Estimates for ideal, clean interfaces

We ran surrogate r2SCAN+rVV10 on orthorhombic SrGa2Te4(010) grown on TiO2(110) [P4_2/mnm] and found that its W_sep is 0.46 J/m2.
We ran surrogate r2SCAN+rVV10 on β-BaCu4S3(011) grown on orthorhombic SnS(100) and found that its W_sep is 0.51 J/m2.
We ran surrogate r2SCAN+rVV10 on orthorhombic Pd3Te2(021) grown on tetragonal TaAs(103) and found that its W_sep is 1.76 J/m2.
We ran surrogate r2SCAN+rVV10 on R-3m NaHF2(01-12) on R-3m RbLuO2(10-14) and found that its W_sep is 0.58 J/m2.
We ran surrogate r2SCAN+rVV10 on HfO2(011) [Pbca] grown on tetragonal KAgO(101) and found that its W_sep is 1.3 J/m2.
When MAX-phase Ti2GaN(0001) grown on tetragonal Ba3In2O6(001) is calculated with surrogate r2SCAN+rVV10 (remark: this method failed a lab check: work of separation), the W_sep is 2.89 J/m2.
We ran surrogate r2SCAN+rVV10 on the V(110)/C-ended tungsten carbide-structured WC(0001) interface (remark: this method has passed no lab check, and failed one on pairs that react) and found that its W_sep is 9.37 J/m2.
We ran surrogate r2SCAN+rVV10 on chalcopyrite ZnSnSb2(110) grown on β-Mg2Si(110) and found that its W_sep is 1.49 J/m2.
When hexagonal Be(0001) grown on cubic LaB6(111) is calculated with surrogate r2SCAN+rVV10, the W_sep is 2.33 J/m2.
We ran surrogate r2SCAN+rVV10 on Td-TaIrTe4(001) grown on trigonal Ti2O(10-10) and found that its W_sep is 1.84 J/m2.
We ran surrogate r2SCAN+rVV10 on the CuZn(110)/B-ended aluminium diboride-structured TiB2(0001) interface (remark: this method has passed no lab check, and failed one on pairs that react) and found that its W_sep is 3.68 J/m2.
When hexagonal Tb(0001) grown on cubic YH2(110) is calculated with surrogate r2SCAN+rVV10, the W_sep is 2.08 J/m2.
When fcc Pd(110) grown on orthorhombic PtSi(100) is calculated with surrogate r2SCAN+rVV10, the W_sep is 4.21 J/m2.
When cubic TmAu(111) grown on cubic LaPd3(111) is calculated with surrogate r2SCAN+rVV10, the W_sep is 2.45 J/m2.
When half-Heusler YNiSb(110) grown on tetragonal CuGaSe2(110) is calculated with surrogate r2SCAN+rVV10, the W_sep is 1.41 J/m2.
We ran surrogate r2SCAN+rVV10 on C15 YRh2(110) grown on orthorhombic Ca2Ga2O5(010) (remark: this method failed a lab check: work of separation) and found that its W_sep is 2.58 J/m2.
We ran surrogate r2SCAN+rVV10 on Pnma SrSnO3(010) on P4/nmm NdOCl(001) and found that its W_sep is 0.73 J/m2.
We ran surrogate r2SCAN+rVV10 on rhombohedral Y6WO12(11-20) grown on rhombohedral RbSmSe2(10-14) and found that its W_sep is 0.86 J/m2.
We ran surrogate r2SCAN+rVV10 on the Zr(0001)/TaN-ended TaN(11−21) (ε-TaN type) interface (remark: this method has passed no lab check, and failed one on pairs that react) and found that its W_sep is 4.19 J/m2.
We ran surrogate r2SCAN+rVV10 on β-Zr2N2S(0001) grown on trigonal ZrS2(0001) and found that its W_sep is 0.73 J/m2.
We ran surrogate r2SCAN+rVV10 on cubic CoGa(110) grown on fcc Cu(100) and found that its W_sep is 3.21 J/m2.
When MAX-phase Ti2GaN(0001) grown on CsCl-type TmTl(100) is calculated with surrogate r2SCAN+rVV10, the W_sep is 3.37 J/m2.
We ran surrogate r2SCAN+rVV10 on Pm-3m LaMg(100) on I41/amd ScVO4(101) (remark: this method failed a lab check: work of separation) and found that its W_sep is 2.48 J/m2.
When hexagonal Hf5Si3(10-10) grown on face-centered cubic Ag(100) is calculated with surrogate r2SCAN+rVV10, the W_sep is 2.84 J/m2.